zinc yttrium tantalum nitride (Zn<sub>2</sub>YTaN<sub>4</sub>) [Pmn2<sub>1</sub>]; ML-r2SCAN shifted to the HSE06 gap; direct absorption at 589 nm 0.0 per μm
calcium tin fluoride (Ca<sub>2</sub>SnF<sub>6</sub>) [P4<sub>2</sub>/mnm]; ML-r2SCAN shifted to the HSE06 gap; direct absorption at 589 nm 0.0 per μm
Na<sub>2</sub>U<sub>3</sub>O<sub>8</sub>(TeO<sub>3</sub>)<sub>2</sub> [P-1]; ML-r2SCAN shifted to the HSE06 gap + SOC; direct absorption at 589 nm 0.0 per μm
aluminum titanium oxide (Al<sub>7</sub>Ti<sub>8</sub>O<sub>26</sub>) [P1]; ML-r2SCAN+U shifted to the HSE06 gap; direct absorption at 589 nm 1.2 per μm
LiAlSSe [P3m1]; ML-r2SCAN+rVV10 shifted to the HSE06 gap; direct absorption at 589 nm 0.0 per μm
Ba<sub>3</sub>Nd<sub>2</sub>O<sub>5</sub>F<sub>2</sub> [I4/mmm]; ML-r2SCAN shifted to the HSE06 gap; direct absorption at 589 nm 0.0 per μm
rubidium calcium oxide (Rb<sub>2</sub>CaO<sub>2</sub>) [P2<sub>1</sub>]; ML-r2SCAN shifted to the HSE06 gap; direct absorption at 589 nm 0.0 per μm
LaBiSeO6 [P-31c]; ML-r2SCAN+U shifted to the HSE06 gap; direct absorption at 589 nm 0.0 per μm
Cs<sub>6</sub>Ta<sub>5</sub>NbBrF<sub>35</sub> [P1]; ML-r2SCAN+rVV10 shifted to the HSE06 gap; direct absorption at 589 nm 0.0 per μm
MnFe<sub>2</sub>BO<sub>6</sub> [C2/m]; ML-r2SCAN+U shifted to the HSE06 gap; direct absorption at 589 nm 0.0 per μm
Mg5Zn2NiO8 [P4/mmm]; ML-r2SCAN+U+rVV10 shifted to the HSE06 gap; direct absorption at 589 nm 0.0 per μm
O<sub>2</sub>F<sub>2</sub> [Aea2]; ML-r2SCAN+rVV10 shifted to the HSE06 gap; direct absorption at 589 nm 0.0 per μm